Note: every value here is a machine-learned estimate of the named method's result; none was calculated or measured. Some random noise has been added.

For the interface segregation energy (lowest-energy interface site minus semiconductor bulk site) of interstitial W at the interface of TiIr (relaxed from COD 1523519) on Si(110) (remark: an idealized interface), ML-predicted r2SCAN yields -2.6 eV.
Question: For Ge occupying one Si site at the interface of TaGe2 (CrSi2 type) on Si(001) (remark: an idealized interface), what is the dopant segregation energy (positive if the dopant prefers the semiconductor interior to every interface site) in ML-predicted r2SCAN? Answer: 0.18 eV.
The ML-predicted r2SCAN functional places the dopant segregation energy for the Co_i defect at the interface between ZrGe (FeB type) and Si(111) (remark: an idealized interface) at about -2.6 eV.
With the ML-predicted r2SCAN functional, the interface segregation energy (referenced to the dopant inside the semiconductor, negative if the best interface site attracts it) for interstitial Mo at an interface site in the RhSi/Si(110) stack (remark: an idealized interface) works out to about -2.2 eV.
The segregation energy (minimum dopant energy over interface sites minus its energy within the semiconductor) that ML-predicted r2SCAN assigns to F at an interstitial site at an interface site in the amorphous Al0.6Si0.4O1.7/Si(001) stack (remark: an idealized interface; a learned potential made the glass) is -1.6 eV.
For S on a host lattice site at the boundary between Ge(111) and a film of NiSi (remark: an idealized interface), ML-predicted r2SCAN gives the best-site segregation energy as about -2.3 eV.
We report the ML-predicted r2SCAN interface segregation energy (lowest-energy interface site minus semiconductor bulk site) for the Ga-on-Ge substitution at the interface of Ge(001) with an overlayer of VB (remark: an idealized interface) as about -0.5 eV.
